amorphous Si61Sr23Y16 oxynitride with 28% N / ML-DFT (r2SCAN) (remark: a learned potential made the glass) / per-atom formation energy -2.6 eV/atom
amorphous La₀.₆₇B₀.₃₃O₁.₂₉N₀.₁₄ / ML-r2SCAN+rVV10 (remark: a learned potential made the glass) / tensile modulus 74 GPa
interface between PtSn₄ and SiGe (110) / ML-r2SCAN with HSE06 band edges (remark: this method failed a lab check) / electron barrier height 0.8 eV
amorphous SiO₂–HfO₂ dielectric stack incorporating a layer of B–Y–O with cation fractions of 75% B and 25% Y / ML-DFT (r2SCAN) (remark: a learned potential made the glass; this method failed a lab check; the HfO2 is largely crystalline) / change in threshold voltage -0.23 V
interface between Sc₅Pb₃ and α-Ga₂O₃ (0001) / ML-DFT (r2SCAN) / interfacial energy -5.0 J m-2
RhSc2 (P6222), (11-20) surface / ML-DFT (r2SCAN) / work function Φ 3.0 eV
a-TaSe₁.₅₂N₀.₆₅ on GaN / ML-r2SCAN with hybrid band edges (remark: a learned potential made the glass; this method failed a lab check) / conduction band offset ΔE_c (positive if lower in the semiconductor) 0.8 eV
amorphous Sb₄₂Se₄₀S₁₁As₇ / an ML model of a learned potential / density 5.0 g/cm³